formula & space group & case & theory & remark & result \\
\hline
RhSe2 & C2/m & neutral Rh vacancy, Rh-rich & ML-r2SCAN+rVV10 & - & formation energy E$_{f}$ 2.5 eV \\
SrGeO3/SrZr0.5Hf0.5O3 on SrTiO3(001) & - & - & an ML model of a dielectric-dependent hybrid+SOC & this method failed a lab check & conduction-band edge of SrZr$_{0.5}$Hf$_{0.5}$O$_{3}$ above that of SrGeO$_{3}$ 3.4 eV \\
As-Si-Te-S glass (25 at.% Si, 22 at.% Te and 19 at.% S, balance As) & - & - & ML-r2SCAN+rVV10 & a learned potential made the glass & material density 3.8 g cm⁻³ \\
Ca$_{3}$Al$_{2}$F$_{12}$(100) surface & Ia$\bar{3}$d, #230 & from the bulk band edges & ML-HSE06 & - & VBM depth below vacuum 10.3 eV \\
yttrium silicon niobium aluminum oxide glass (Y$_{0.45}$Si$_{0.42}$Nb$_{0.08}$Al$_{0.05}$O$_{1.79}$) & - & - & ML-r2SCAN+rVV10 & a learned potential made the glass & Young's modulus 94 GPa \\
silicon magnesium boron oxide glass (Si$_{0.46}$Mg$_{0.39}$B$_{0.15}$O$_{1.535}$) & - & - & ML-r2SCAN+rVV10 & a learned potential made the glass & material density 2.6 g cm⁻³ \\
La$_{6}$Se$_{5}$ & C2/m, #12 & La–Se exchange defect, charge: 0 & ML-r²SCAN & - & formation energy of a pair of neighbouring anti-site defects 5.7 eV \\
MnPd6Ga5 & P-3m1 & - & ML-r²SCAN & - & bulk modulus K 154 GPa \\